Surrogate-model predictions

At the surrogate HSE06 level, the calcium–hafnium complex (Ca_Ga–Hf_In) in InGaZnO4 (indium gallium zinc oxide) (P2/m, no. 10) (an ordered alloy) (remark: shallow levels aren't counted) shows a (1+/0) donor level above the valence band of 0.28 eV.
At the ML-estimated HSE06 level, the iron–manganese complex (Fe_Al–Mn_Al) in wurtzite aluminium nitride (remark: shallow levels aren't counted) shows a (0/1-) acceptor level above the valence band of 2.24 eV.
At the surrogate HSE06 level, Ag on B's site next to Mn on B's site in BN (F-43m) (remark: shallow levels aren't counted) shows a (1+/0) donor level above the valence band of 1.2 eV.
At the ML-HSE06 level, a defect pair of interstitial sodium and interstitial vanadium in diamond cubic elemental silicon (remark: shallow levels aren't counted) shows a (1+/0) donor level above the valence band of 0.92 eV.